Values estimated by a neural network for materials that may not exist (not calculations)

[ML-r2SCAN+rVV10] BiCu4O3 in P4/nbm: energy of the lowest plasmon mode = 6.1 eV
[ML-DFT-r2SCAN] orthorhombic CaLa2HfSe6 in Imma, no. 74: density = 5.51 g/cm^3